# Output of a DFT surrogate for materials that may not exist

When V6MoCr (space group Cmmm) is calculated with ML-r²SCAN, the estimated band gap is 0.0 eV.

We ran ML-r²SCAN on monoclinic ScHSiO₃ (space group P2, no. 3) and found that its estimated band gap is 4.5 eV.

When monoclinic neodymium gadolinium yttrium oxide (Nd₅Gd₁₀YO₂₄) (space group Pm, no. 6) is calculated with ML-r²SCAN (remark: 4f levels left out), the estimated band gap is 4.0 eV.

When tetragonal ThPdAl₃ intermetallic (space group I4mm, no. 107) is calculated with ML-vdW-DF3-opt2, the estimated band gap is 0.0 eV.

When V3TlB (space group Pm-3m) is calculated with ML-GGA-PBEsol, the estimated band gap is 0.0 eV.

We ran ML-r²SCAN on monoclinic lithium iridium oxide (LiIr₃O₈) (space group P2₁/c, no. 14) and found that its estimated band gap is 0.0 eV.

When Co8Ni23Os (space group P4/mmm) is calculated with ML-r²SCAN, the estimated band gap is 0.0 eV.

We ran ML-r²SCAN on SrMg2Fe4OsO14 (space group P4/nmm) and found that its estimated band gap is 0.0 eV.